Machine-learned estimates follow: all values approximate what the named method would give, and none is a calculation or measurement. Some random noise has been added.

This section concerns an interface between TaN and Ge(001) containing the Ni interstitial (remark: an idealized interface), whose interfacial dopant segregation energy in ML-estimated r2SCAN is -1.59 eV.
ML-estimated r2SCAN puts the minimum segregation energy (interface minus semiconductor interior, at the most favourable site) for a single Sc interstitial placed at the LaGe (relaxed from COD 7222537)-on-Ge(001) interface (remark: an idealized interface) at -1.2 eV.
Checked the ML-estimated r2SCAN relaxed film-substrate work of separation for a film of Ag(111) on Ca-ended CaSnO3(010) (orthorhombic perovskite structure) with 1.3e15 atoms/cm² of C at the interface (remark: not checked against measurements) and got 0.3 J/m2.
Applied to the Zn(0001)/rutile-type TiO2(110) interface with 10.5 atoms of Cl per square nanometre (remark: not checked against measurements), ML-estimated r2SCAN gives the work of adhesion (energy per area to part the interface into relaxed surfaces, leaving the impurity where the energy is lower) as 0.5 J/m².
The table lists the ML-estimated r2SCAN+rVV10 relaxed work of separation for an interface holding 4.1 atoms of N per square nanometre between Mg(0001) and Mo2C(111) (ζ-Fe2N structure) (remark: this method has passed no lab check, and failed one on pairs that react) as 2.6 J/m².
For the Ni3Ge/Si(111) heterointerface hosting Ta at an interstitial site (remark: an idealized interface), ML-estimated r2SCAN gives the energy of segregation (dopant at the optimal interface site minus dopant in the semiconductor) as -1.4 eV.
For a system consisting of B at an interstitial site at the plane of contact between La and Si(001) (remark: an idealized interface), the ML-estimated r2SCAN interfacial segregation energy (energy at the preferred interface site, taking the semiconductor interior as zero) is -3.5 eV.
The predicted work of separation for the Mo(110)-on-Sr-ended SrHfO3(101) (orthorhombic perovskite structure) interface carrying F impurities at 9.0e14 cm⁻² (remark: this method failed a lab check: a work of adhesion's change between two substrates), using ML-estimated r2SCAN+rVV10, is 1.13 J/m².
For an interface holding O at a coverage of 2/3 ML between Ag(111) and TiO2(110) (rutile structure) (remark: not checked against measurements), the interfacial work of separation expected from ML-estimated r2SCAN is 0.5 J/m².
For the N-on-Si substitution sitting between the C49-TiSi2 film and the SiGe(001) surface (remark: an idealized interface), we find the ML-estimated r2SCAN bulk-to-interface transfer energy (dopant energy at the best interface site minus that in the semiconductor) to be -3.4 eV.
